Surrogate-model predictions

crystal; functional; remark; result
rutile-structured IrO2(101) with a Ce(111) overlayer; estimated r2SCAN+rVV10; this method has passed no lab check, and failed one on pairs that react; work of interfacial separation per unit area 5.58 J m-2
trigonal ZrTe2(0001) with an orthorhombic YSi(010) overlayer; estimated r2SCAN+rVV10; -; interface separation energy 1.31 J m-2
cubic HoRh(110) with a tetragonal Nb3Si2(110) overlayer; estimated r2SCAN+rVV10; -; interface separation energy 3.65 J m-2
rhombohedral ZnTiO3(0001) with a rhombohedral NaRhO2(10-14) overlayer; estimated r2SCAN+rVV10; -; interface separation energy 1.06 J m-2
cubic LiI(100) with a cubic Nb3Pt(100) overlayer; estimated r2SCAN+rVV10; this method failed a lab check: work of separation; interface separation energy 0.89 J m-2
Ir(111) on Ti-ended TiB2(0001) (aluminium diboride structure); estimated r2SCAN+rVV10; this method has passed no lab check, and failed one on pairs that react; work of interfacial separation per unit area 6.51 J m-2
Be(0001) on Ta2O5(100) (B-type pentoxide structure); estimated r2SCAN+rVV10; this method failed a lab check: a work of adhesion's change between two substrates; work of interfacial separation per unit area 0.81 J m-2
cubic Mo3Ga(111) with a cubic Bi2Ru2O7(111) overlayer; estimated r2SCAN+rVV10; -; interface separation energy 3.37 J m-2